These calculated values have been blurred a little, so none is exact

1. ferroelectric orthorhombic HfO$_{2}$, complex of a substitutional Ti impurity at the Hf site and H at an interstitial site (Ti$_{\mathrm{Hf}}$–H$_{\mathrm{i}}$): approximate HSE06 binding energy of the complex (energy released on pairing) for Ti$_{\mathrm{Hf}}^{-}$ + H$_{\mathrm{i}}^{+}$ -> (Ti$_{\mathrm{Hf}}$-H$_{\mathrm{i}}$)$^{0}$ -0.11 eV